Calculated results with some random noise added

diamond-cubic Ge, hydrogen interstitial by approximate HSE06 => ε(+1/-1) − E_V 0.4 eV
wurtzite ZnO, O monovacancy immediately neighbouring Cu on the Zn sublattice by approximate HSE06 => location of ε(+2/+1) above the valence band edge 1.27 eV
wurtzite AlN, scandium replacing an aluminum atom beside lithium replacing an aluminum atom by approximate HSE06 => transition level above valence band (-1/-2) 0.72 eV
β-Ga2O3, Li_Ga-Zn_Ga complex by approximate HSE06 => ε(0/-1) above the valence band maximum 1.45 eV
hexagonal La2O3 [P-3m1], nearest-neighbour configuration of a vacant La site and one Sr atom in place of a host La atom by approximate HSE06 (remark: the host may rearrange around Sr_La–v_La(0); the host may rearrange around Sr_La–v_La(-2)) => ε(0/-2) − E_V 1.76 eV
rhombohedral LaAlO3, substitutional Mg on the Al site paired with Si occupying one Al site at nearest-neighbour distance by approximate HSE06 => thermodynamic charge transition level (+2/+1) from the valence band -0.1 eV
monoclinic HfO2 [P21/c], Y on Hf's site by approximate HSE06 (remark: the host may rearrange around Y_Hf(+1)) => position of the +1/0 level above the VBM 0.64 eV
α-Al2O3, substitutional Ti on the Al site immediately neighbouring La occupying one Al site by approximate HSE06 => -1/-2 ionization level above the VBM 8.32 eV